Machine-learning estimates for known or invented materials.

compound & theory & remark & work of separation with slabs frozen at the interface geometry [J/m2] \\
\hline
Sr3Pd on amorphous SiO2 & ML-r²SCAN & a learned potential made the glass & 2.51 \\
crystalline Nb$_3$YN$_4$/a-Al$_2$O$_3$, with 4.5 interfacial O atoms per nm² & ML-r²SCAN & a learned potential made the glass & 4.03 \\
largely disordered Tl$_3$Zr/a-ZrO$_2$ & ML-r²SCAN & a learned potential made the glass & 1.61 \\
crystalline W$_3$AlN$_4$/a-HfO$_2$ & ML-r²SCAN & a learned potential made the glass & 2.11 \\
NiTc/a-HfO$_2$ & ML-r²SCAN & a learned potential made the glass & 2.21 \\
Pt$_3$Cd/a-HfSiO$_4$, with 2 interfacial O atoms per nm² & ML-r²SCAN & a learned potential made the glass & 1.33 \\
largely disordered TcZr/a-Al$_2$O$_3$ & ML-r²SCAN & a learned potential made the glass & 3.83 \\
HfSb on amorphous HfO2 with 7 O/nm² between them & ML-r²SCAN & a learned potential made the glass & 3.48 \\
HfCd/a-HfO$_2$ & ML-r²SCAN & a learned potential made the glass & 1.94 \\
Ni3Ti on amorphous SiO2 & ML-r²SCAN & a learned potential made the glass & 1.20 \\
FeRu/a-Al$_2$O$_3$, with 2 interfacial O atoms per nm² & ML-r²SCAN & a learned potential made the glass & 1.70 \\
Co$_3$Sc/a-HfSiO$_4$ & ML-r²SCAN & a learned potential made the glass & 2.27 \\
SiMo/a-ZrO$_2$ & ML-r²SCAN & a learned potential made the glass & 1.64 \\
largely disordered AuHf on amorphous HfO2 & ML-r²SCAN & a learned potential made the glass & 3.76 \\
largely disordered BeRe/a-HfO$_2$, with 7 interfacial O atoms per nm² & ML-r²SCAN & a learned potential made the glass & 3.33 \\
crystalline W3Os on amorphous HfO2 & ML-r²SCAN & a learned potential made the glass & 2.97 \\
Sr$_3$Co/a-SiO$_2$ & ML-r²SCAN & a learned potential made the glass & 2.66 \\
SbZr/a-Al$_2$O$_3$ & ML-r²SCAN & a learned potential made the glass & 0.89 \\
crystalline Cd on amorphous HfO2 & ML-r²SCAN & a learned potential made the glass & 0.39 \\
Ca$_3$Sb/a-ZrO$_2$ & ML-r²SCAN & a learned potential made the glass & 3.20 \\
Cr$_3$Ir/a-Al$_2$O$_3$, with 7 interfacial O atoms per nm² & ML-r²SCAN & a learned potential made the glass & 1.81 \\
crystalline Nb$_3$Ru/a-Al$_2$O$_3$ & ML-r²SCAN & a learned potential made the glass & 2.91 \\
largely disordered AuTl/a-ZrO$_2$, with 2 interfacial O atoms per nm² & ML-r²SCAN & a learned potential made the glass & 1.55 \\
crystalline SbN/a-HfO$_2$ & ML-r²SCAN & a learned potential made the glass & 1.00 \\
Ti$_3$La/a-SiO$_2$ & ML-r²SCAN & a learned potential made the glass & 2.50 \\
crystalline Hf$_3$TaN$_4$/a-Al$_2$O$_3$ & ML-r²SCAN & a learned potential made the glass & 0.98 \\
Co$_3$Rh/a-HfO$_2$, with 7 interfacial O atoms per nm² & ML-r²SCAN & a learned potential made the glass & 2.50 \\
CaCd/a-Al$_2$O$_3$, with 2 interfacial O atoms per nm² & ML-r²SCAN & a learned potential made the glass & 2.60 \\
crystalline NbPt/a-Al$_2$O$_3$ & ML-r²SCAN & a learned potential made the glass & 2.91 \\
Ag$_3$Zr/a-SiO$_2$ & ML-r²SCAN & a learned potential made the glass & 0.36 \\
crystalline TiN/a-HfSiO$_4$ & ML-r²SCAN & a learned potential made the glass & 1.07 \\
largely disordered PbTi on amorphous ZrO2 & ML-r²SCAN & a learned potential made the glass & 1.92 \\